C13H8Br2INO in P-1, No. 2 was studied in ML-r2SCAN+rVV10, where its mean electron effective mass equals 5.8 m_e. Sr2Si(CN2)4 in I-42m, No. 121 was studied in ML-HSE06 hybrid DFT, where its estimated band gap equals 5.29 eV. Within ML-r2SCAN meta-GGA, GaYN2 in Pna2_1, No. 33 is found to have a mean linear thermal expansion at 300 K of 4.6 ppm/K. cubic InAs (100) with a trigonal Li2CeP2 (10-11) overlayer was studied in ML-r2SCAN+rVV10 with HSE06 band edges, where its valence offset (film less substrate) equals -0.65 eV. Cmcm LaRh(001) on P4/nmm ThOS(001) was studied in ML-r2SCAN+rVV10 with HSE06 band edges (remark: this method failed a lab check), where its electron barrier equals -0.26 eV. The (001) surface plane of Y4CNS2 in P2/m, No. 10 was studied in ML-r2SCAN meta-GGA, where its adsorption energy of OH by r2SCAN equals -2.54 eV. C15H15NO3S in P-1 was studied in ML-HSE06 hybrid DFT, where its estimated band gap equals 3.97 eV. VC3 in Pm-3m, No. 221 was studied in ML-r2SCAN meta-GGA, where its shear modulus equals 186 GPa.